Estimates, from a fitted model

ML-estimated formation enthalpy [eV per atom]:
Ca3MoO6 | -2.94
CsPbI2.3Br0.7 | -1.15
K2PtI4 | -1.06
TiSn2O6 | -2.38
Yb0.95Nd0.05OF | -4.05
BiS0.46Se0.54I | -0.38
LuAg5 | -0.18
Sc2Mn15Be26Rh3 | -0.28
Sr2I2S | -2.18
Mn6C1.08S4.32 | -0.68
FeI3 | -0.30
Al2GeTe | -0.32
ScAgSe2 | -1.24
RbPrH2S2O9 | -2.09
Y5Rh2 | -0.59
CuTaO5H3 | -1.72
Ti0.4425V0.4425Cr0.112O0.0018 | -0.04
Nd3TaTe7 | -1.26
K3WO3N | -1.79
SrN2O4 | -1.18
SrH2Br2O7 (C2/c) | -0.84
K2LaVO5 | -2.81
Mg0.04V2Zn0.96O6 | -2.26
Sn2N | 0.07